Calculated results with some random noise added

When Al on Si's site in HfSiO4 (space group I41/amd) is calculated with approximate HSE06, the +1/0 ionization level above the VBM is 0.7 eV.